Source of all values: a machine-learned model estimating the named method's output, not calculations or measurements. Some random noise has been added.

Next is a chlorine–chromium defect pair (Cl_N–Cr_Al) in wurtzite AlN, where ML-predicted HSE puts the binding energy of the complex (energy released on pairing) for neutral pair from neutral constituents at about 1.4 eV.
Entry for TiN (001)/molybdenum disilicide-type WSi2 (001) with 12.2 atoms/nm² of N between film and substrate (remark: this method has passed no lab check, and failed one on pairs that react): ML-predicted r2SCAN+rVV10 relaxed interfacial work of separation = 0.4 J m-2.
The table lists the ML-predicted r²SCAN segregation energy (dopant energy at the best interface site minus that inside the semiconductor) for Nb3Rh (relaxed from COD 1538197) on Si (110) with Al at a site normally held by Si at the interface (remark: an idealized interface) as -1.3 eV.
[ML-predicted r²SCAN] The interface segregation energy (referenced to the dopant inside the semiconductor, negative if the best interface site attracts it) for the Zn (hcp)/Si (110) interface with substitutional Ga on the Si site (remark: an idealized interface) is -1.0 eV.
The interfacial segregation energy (energy at the preferred interface site, taking the semiconductor interior as zero) for the C_i defect at the junction of Ti (hcp) and Ge (110) (remark: an idealized interface), according to ML-predicted r²SCAN, is -5.11 eV.
Result for Cd on Si's site next to interstitial Li in diamond cubic Si (Fd-3m), ML-predicted HSE level, binding energy (positive if they attract) (between neutral defects): 1.5 eV.
This section concerns the Sn (100)/Ta-ended aluminium diboride-type TaB2 (0001) interface with 3.0 N atoms per square nanometre (remark: not checked against measurements), whose work of separation (relaxed separated slabs minus the joined interface, per unit area, with the impurity on its preferred side) in ML-predicted r²SCAN is 1.7 J m-2.
What does ML-predicted r²SCAN give for the segregation energy (final minus initial energy as the dopant leaves the semiconductor interior for the best interface site) of an interstitial Co atom at the Si (110) face beneath a layer of VN (remark: an idealized interface)? -1.2 eV.
The ML-predicted r²SCAN value of the solute segregation energy (energy with the dopant at its preferred interface site less that with it in the semiconductor) for the YSb/Ge (001) interface with an extra Ag atom between lattice sites (remark: an idealized interface) is -1.9 eV.
At the ML-predicted HSE level, the total neutral-cluster binding energy for a monovacancy with one Zn and three B substituted in its first shell in diamond-cubic Ge (Fd-3m) is 1.00 eV.
Note on the Al_Si-Cl_Si complex in Si-I: E_bind (neutral pair from neutral constituents, positive means attraction) with ML-predicted HSE is 2.36 eV.
With the ML-predicted HSE functional, the stepwise interstitial binding energy for the defect in diamond-cubic germanium (No. 227) made by adding Na at an interstitial site to a cluster of two C substituted next to a vacancy (remark: all defects neutral) works out to 2.96 eV.
The entry for one Ga atom in place of a host Si atom at the interface of Si (001) with an overlayer of TiNi2Ga (remark: an idealized interface) records the ML-predicted r²SCAN interface segregation energy (referenced to the dopant inside the semiconductor, negative if the best interface site attracts it) as -0.90 eV.
ML-predicted r²SCAN | CuPd (110) bonded to spinel-type ZnGa2O4 (001) with 8.7 atoms of N per square nanometre in between (remark: not checked against measurements) | relaxed separation work (lower of the values for leaving the impurity on the film or on the substrate) | 0.3 J m-2
With ML-predicted r²SCAN, the segregation energy per dopant atom for Fe at an interstitial site sitting between the V film and the Si (110) surface (remark: an idealized interface) is -2.6 eV.
Our ML-predicted r²SCAN estimate of the segregation energy (final minus initial energy as the dopant leaves the semiconductor interior for the best interface site) for Bi substituting for Si at the boundary between SiGe (001) and a film of V5Si3 (remark: an idealized interface) is -0.97 eV.
This section concerns Os (0001) bonded to TiO2 (100) (rutile type) with 11.8 atoms of H per square nanometre in between (remark: this method failed a lab check: a work of adhesion's change between two substrates), whose film-substrate work of separation (including relaxation, with the impurity remaining on the surface where it is more stable) in ML-predicted r2SCAN+rVV10 is 0.8 J m-2.
Q: What is the ML-predicted HSE binding energy (positive if they attract) (between neutral defects) for a nearest-neighbor Hᵢ–Tiᵢ pair in AlN (aluminum nitride)? A: 2.12 eV.
